* LiTa3O8(110)/RbPrSe2(10-11) interface, coincidence cell 2: ML-r2SCAN+rVV10 (remark: this method failed a lab check) interface separation energy 0.7 J m-2
* LaInO3(001)/BaAg2(011) interface: ML-r2SCAN+rVV10 (remark: this method failed a lab check) interface separation energy 1.2 J m-2
* Cu2SnTe3(121)/Sr2Nb2O7(010) interface: ML-r2SCAN+rVV10 (remark: this method failed a lab check) interface separation energy 0.4 J m-2
* Im-3m Na(110) on Pnna GeAsSe(001): ML-r2SCAN+rVV10 (remark: this method failed a lab check) interface separation energy 0.8 J m-2